{"formula": "Si-H-C glass (38 at.% H and 10 at.% C, balance Si, 2.393 g/cc)", "xc": "ML-r2SCAN+rVV10", "remark": "a learned potential made the glass", "energy of formation ΔEf [eV per atom]": 0.20}
{"formula": "Si0.03C0.3O0.04H0.63 glass (1.908 g/cc)", "xc": "ML-r2SCAN+rVV10", "remark": "a learned potential made the glass", "Young's modulus of elasticity [GPa]": 88}
{"formula": "trigonal InS", "sg": "P31m", "xc": "ML-HSE06", "predicted band gap [eV]": 1.61}
{"formula": "orthorhombic LiAlSi2As4", "sg": "Pna2_1", "case": "migration of the Si vacancy, ion charge: 1, path: the easiest", "xc": "ML-HSE06 on a learned potential's paths", "migration barrier [eV]": 1.17}